Machine-learning estimates, not calculations

Q: What does ML-estimated HSE06 give for a single F atom replacing O and the As-on-O substitution side by side in monoclinic HfO2?
A: The binding energy for all-neutral constituents is 3.71 eV.

Task: estimate the surrogate HSE06 result for Ru replacing a Si atom paired with interstitial Na in 4H-SiC.
Answer: energy released by the reaction Ru_Si(+2) + Na_i(+1) → Ru_Si–Na_i(+3) -0.74 eV